Rough figures, taken from calculations and perturbed at random.

Result for the ZnS0.0625Se0.9375–Ge heterointerface on a (110) GaAs substrate (remark: this method failed a lab check: barrier for electrons), approximate HSE06 with spin–orbit coupling level, CBO (Ge relative to ZnS0.0625Se0.9375): -0.14 eV.
Within the approximate HSE06 approximation, the binding energy of the complex (p-type limit, E_F = E_v, energy cost of separating the pair) for a defect pair of boron on the carbon site and boron on the silicon site in 4H-SiC (P63mc) takes the value 2.13 eV.
Going by approximate r2SCAN, the upper limit of the migration energy for three-dimensional diffusion for diffusion of the Ga_{Zr}-v_{Zr} complex in monoclinic ZrO2 (P21/c, net charge -5) (remark: The guest and the vacancy have formal charges of one sign, so they may repel, and be kept together only by the definition) should be 2.54 eV.
For silver interstitial migration in polar orthorhombic HfO2 (Pca21, net charge 0, unpaired electrons: 1), approximate r2SCAN gives the E_m in the (0 1 0) plane (upper bound) as 1.43 eV.
